Estimated by a model fitted to DFT

Formula, Theory, Remark, Interfacial work of separation [J/m2]
CuAu(101)/Ta-terminated TaN(10−11) (tungsten carbide type) stack, ML-estimated r2SCAN+rVV10, "this method has passed no lab check, and failed one on pairs that react", 3.51
Pm-3m Ni3Ge(110) on Pm-3m CoAl(110), ML-estimated r2SCAN+rVV10, -, 4.33
trigonal SiTe2(0001)/cubic V3Ge(111) junction, ML-estimated r2SCAN+rVV10, -, 3.39
Pm-3m YbIn(100) on Fm-3m NaCl(100), ML-estimated r2SCAN+rVV10, this method failed a lab check: work of separation, 0.6
Cu3Au-type NbIr3(110)/loellingite FeAs2(010) junction, ML-estimated r2SCAN+rVV10, this method failed a lab check: work of separation, 3.17
orthorhombic Ag2O3(010)/rhombohedral Ga2O3(01-12) junction, ML-estimated r2SCAN+rVV10, -, 1.77
Mg(0001)/TaN-terminated TaN(10−11) (tungsten carbide type) stack, ML-estimated r2SCAN+rVV10, "this method has passed no lab check, and failed one on pairs that react", 2.47
cubic ZrIr3(100)/hexagonal NiSb(10-11) junction, ML-estimated r2SCAN+rVV10, -, 4
C11b TaNi2(112)/tetragonal NbP(103) junction, ML-estimated r2SCAN+rVV10, -, 3.93
face-centered cubic Pd(110)/orthorhombic Pt3Ge2(100) junction, ML-estimated r2SCAN+rVV10, -, 3.65
cubic SrSe(100)/cubic Ag2O(100) junction, ML-estimated r2SCAN+rVV10, -, 1.33
P4/mmm TiAlN2(110) [rock salt (100)] on Fm-3m Ac(100), ML-estimated r2SCAN+rVV10, -, 1.42
Li(110)/Ta-terminated TaN(0001) (ε-TaN type) stack, ML-estimated r2SCAN+rVV10, "this method has passed no lab check, and failed one on pairs that react", 2.91
Cmcm SrSn(001) on Fm-3m Rh(111), ML-estimated r2SCAN+rVV10, -, 2.42
Cu3Au(111) on TiAl-ended Ti3AlN(001) (antiperovskite structure), ML-estimated r2SCAN+rVV10, "this method has passed no lab check, and failed one on pairs that react", 3.01
cubic YSe(100)/tetragonal CdGeAs2(100) junction, ML-estimated r2SCAN+rVV10, this method failed a lab check: work of separation, 1.25
Fm-3m CaF2(111) on P42/mnm MnF2(100), ML-estimated r2SCAN+rVV10, -, 0.74
tetragonal CoSn2(100)/trigonal SrMg2Sb2(0001) junction, ML-estimated r2SCAN+rVV10, this method failed a lab check: work of separation, 0.92
orthorhombic Ru4Si3(001)/fcc Cu(100) junction, ML-estimated r2SCAN+rVV10, -, 3.48
orthorhombic YGe(111)/tetragonal TiAlN2(001) [rock salt (100)] junction, ML-estimated r2SCAN+rVV10, -, 1.61
cubic ThN(100)/tetragonal CaMoO4(001) junction, ML-estimated r2SCAN+rVV10, this method failed a lab check: work of separation, 1.89
rutile-type IrO2(110)/hexagonal CuS(0001) junction, ML-estimated r2SCAN+rVV10, -, 1.49
hexagonal Co(0001)/trigonal MgAl2C2(10-11) junction, ML-estimated r2SCAN+rVV10, this method failed a lab check: work of separation, 1.61
P63/mmc ZrNi3(0001) on F-43m SiC(111)B, ML-estimated r2SCAN+rVV10, this method failed a lab check: work of separation, 4.57
cubic LaPd3(111)/trigonal Sm2O2S(0001) junction, ML-estimated r2SCAN+rVV10, this method failed a lab check: work of separation, 1.19
tetragonal Co2B(110)/hexagonal YSi2(11-20) junction, ML-estimated r2SCAN+rVV10, -, 4.21
tetragonal AgInSe2(110)/cubic AlSb(110) junction, ML-estimated r2SCAN+rVV10, -, 1.26
tetragonal Sn(110)/α-Th(100) junction, ML-estimated r2SCAN+rVV10, -, 2.19
tetragonal YSi2(001)/hexagonal TaS2(0001) junction, ML-estimated r2SCAN+rVV10, -, 0.75
RuAl(110)/N-terminated TaN(0001) (tungsten carbide type) stack, ML-estimated r2SCAN+rVV10, "this method has passed no lab check, and failed one on pairs that react", 4.04
I41/amd LuPO4(100) on Fddd BaAu2P4(011), ML-estimated r2SCAN+rVV10, -, 0.8
P63/mmc Be(0001) on F-43m GaSb(110), ML-estimated r2SCAN+rVV10, this method failed a lab check: work of separation, 1.18